About these data: all values are estimated by a machine-learned model of the named method and are neither calculated nor measured. Some random noise has been added.

Result for a film of gold(111) on PdCoO2(01-12) (delafossite structure) with an amount of H equivalent to 0.50 ML at the interface (remark: not checked against measurements), estimated r²SCAN level, relaxed work of separation (impurity left on the energetically preferred surface): 0.8 J/m2.
The estimated HSE06 result for the pairwise binding energy of one F atom in place of a host S atom immediately neighbouring one S atom adsorbed on the sheet in tungsten disulfide monolayer (remark: all defects neutral) is 2.76 eV.
The estimated r2SCAN+rVV10 number for the relaxed work of separation of an overlayer of indium(101) on Al-terminated Ti2AlN(0001) (211 MAX structure) with 2.9 atoms/nm² of C at the buried interface (remark: this method has passed no lab check, and failed one on pairs that react) is about 1.31 J/m2.
Our estimated HSE06 estimate of the binding energy (positive if they attract) (between neutral defects) for S on As's site next to interstitial Na in zinc-blende AlAs (F-43m) is 0.2 eV.
For a single Ta interstitial sitting between the PdCu3 (relaxed from COD 5910109) film and the silicon(111) surface (remark: an idealized interface), the estimated r²SCAN interfacial segregation energy is about -1.88 eV.
Estimated r2SCAN+rVV10 work of separation (relaxed, with the impurity staying on whichever surface gives the lower energy) for the CuZn(110)/tantalum disilicide (11-21) (C40 structure) boundary decorated with Zr at 0.80 monolayer coverage (remark: this method has passed no lab check, and failed one on pairs that react): 3.1 J/m2.
The estimated HSE06 prediction for the attachment energy (one extra neutral interstitial joining a neutral cluster, positive if bound) of one C atom in an interstitial position attached to the N4V cluster in Si is about 1.8 eV.
In the estimated r²SCAN description of an extra vanadium atom between lattice sites at the interface that silicon(001) forms with platinum digermanide (remark: an idealized interface), the interface segregation energy (lowest-energy interface site minus semiconductor bulk site) is -1.5 eV.
We consider an In–B defect pair (InGe–BSi) in zinc-blende Si0.5Ge0.5 (alloy in an ordered configuration), for which the estimated HSE06 binding energy (positive if they attract) (between neutral defects) is about 0.8 eV.
